All values below are estimates from a machine-learned model of what the named method would give, not calculations or measurements. Some random noise has been added.

For reference, the estimated r2SCAN segregation energy (final minus initial energy as the dopant leaves the semiconductor interior for the best interface site) for the Mg (hcp)/SiGe(001) heterointerface hosting interstitial Ag (remark: an idealized interface) is -2.1 eV.
The short answer is that the estimated r2SCAN minimum segregation energy (interface minus semiconductor interior, at the most favourable site) for a single Sb atom replacing Ge located at the Ge(001)/PtGe2 boundary (remark: an idealized interface) is -1.56 eV.
According to estimated r2SCAN, the segregation energy (energy change on moving the dopant from inside the semiconductor to its most stable interface site) for Se occupying one Si site at the interface of Mo3Ge (A15) on Si(001) (remark: an idealized interface) equals about -2.6 eV.
The estimated r2SCAN value of the best-site segregation energy (interface minus semiconductor interior) for an interstitial B atom in the interfacial region of amorphous Tm0.9Zn0.1O1.45/Ge(001) (remark: an idealized interface; a learned potential made the glass) is about -6.55 eV.
For the interfacial segregation energy of the Nb interstitial at the plane of contact between CuAl and Si(111) (remark: an idealized interface), estimated r2SCAN yields -2.6 eV.
As for interstitial Co at the junction of Cr and Si(001) (remark: an idealized interface), the segregation energy (final minus initial energy as the dopant leaves the semiconductor interior for the best interface site) with estimated r2SCAN comes out at -2.43 eV.
What does estimated r2SCAN give for the interfacial segregation energy (energy at the preferred interface site, taking the semiconductor interior as zero) of Al at a site normally held by Si at the buried interface of amorphous Ga2O3-covered Si(001) (remark: an idealized interface; a learned potential made the glass)? -0.38 eV.
The best-site segregation energy (interface minus semiconductor interior) obtained with estimated r2SCAN for Ru at an interstitial site at the boundary between Si(111) and a film of Ta2AlC (remark: an idealized interface) is -3.22 eV.
For the minimum segregation energy (interface minus semiconductor interior, at the most favourable site) of the Zn_Si substitutional defect at the plane of contact between NbCo2Ga and Si(001) (remark: an idealized interface), estimated r2SCAN yields about -3.2 eV.
